Crystal	Symmetry	Functional	Logarithmic volume derivative of the magnetic moment
Ta4MnSi	P4/mcc	ML-r²SCAN	2.74
LiFe(VO4)(OH)	P-1	ML-r2SCAN+U	0.03
HfV4Bi	C2/m	ML-r²SCAN	3.71
MnCrTi3(AsO4)6	P1	ML-r2SCAN+U	0.07
nickel(II) niobate (NiNb2O6)	P42/mnm	ML-r2SCAN+U	0.04
Ti6NiSn2	P-62m	ML-r²SCAN	4.27
La6NiGeRu	C2/m	ML-r²SCAN	2.89
CuMnH6	R-3	ML-r2SCAN+U	0.56
KNa2Ni2O4	P21/c	ML-r2SCAN+U	0.22
Ti2PtMoO6	R3	ML-r²SCAN	0.35
Ti6NiSi2	P-62m	ML-r²SCAN	5.55
Ta6NiRh	Pm-3	ML-r²SCAN	4.49